Machine-learning estimates for known or invented materials (not calculations)

Calculations on monoclinic SnPbO$_2$F$_6$ (space group P2$_1$/m, No. 11) with ML-r²SCAN shifted to the HSE06 gap yield a birefringence at 589 nm of 0.16.
Calculations on Sc2O2Te (space group C2/c) with ML-r²SCAN+rVV10 yield a distance to the next valence band of 0.65 eV.
With ML-r²SCAN+rVV10 shifted to the HSE06 gap, we obtain for triclinic C$_{20}$H$_{36}$N$_6$NiS$_2$ (space group P-1, No. 2) a refractive index at 589 nm (along c) of 1.7.
With ML-r²SCAN+rVV10, we obtain for monoclinic W$_2$Te$_3$S (space group Pm, No. 6) a width of hyperbolic range of 0.00 eV.
Calculations on monoclinic Sr$_2$Cu$_{10}$O$_4$(SeO$_3$)$_4$Cl$_7$ (space group Cm, No. 8) with ML-r²SCAN+rVV10 shifted to the HSE06 gap yield a direct absorption at 589 nm of 0 per μm.
With ML-r2SCAN meta-GGA, we obtain for LaIr2Sn2C (space group P2/c) a width of hyperbolic range of 0.00 eV.
Calculations on monoclinic Y$_3$BiO$_6$ (space group C2/m, No. 12) with ML-HSE06 hybrid DFT yield an estimated least direct gap of 3.8 eV.
Calculations on rhombohedral Al$_6$In$_4$Sb$_5$As$_5$ (space group R3, No. 146) with ML-r²SCAN+rVV10 and r²SCAN yield an elastic constant (C11) of 102 GPa.
With ML-r²SCAN+rVV10, we obtain for Ba3Sr3ZrInAs4 (space group I-42m) an estimated band gap with spin-orbit coupling of 0.0 eV.
With ML-r2SCAN meta-GGA, we obtain for orthorhombic KPtNpS$_3$ (space group Cmcm, No. 63) an interband ε2 (1.25 eV) of 4.5.
With ML-r2SCAN meta-GGA, we obtain for hexagonal Ba$_3$(LaO$_3$)P (space group P6$_3$/mmc, No. 194) a mean longitudinal polar phonon of 38 meV.
Calculations on cubic BaCu$_6$AsAu$_5$ (space group P4$_3$32, No. 212) with ML-DFT-LDA yield a Young's modulus of 89 GPa.
Calculations on orthorhombic strontium orthoarsenate (space group Pnma, No. 62) with ML-r²SCAN, of the electrons alone, at long wavelengths yield a refractive index of 1.7.
With ML-r²SCAN+rVV10, we obtain for Ru(0001) on B-ended Ta2B(001) (CuAl2 structure) a spacing of 1.5 Å.
With ML-r2SCAN meta-GGA, we obtain for the (0 1 0) surface of monoclinic MgBeS$_2$ (space group Cm, No. 8) an estimated gap at face of 3.7 eV.
Calculations on orthorhombic La$_2$Rh$_2$AuGe$_3$ (space group Amm2, No. 38) with ML-r2SCAN meta-GGA yield a colour CIELAB (L*) of 73.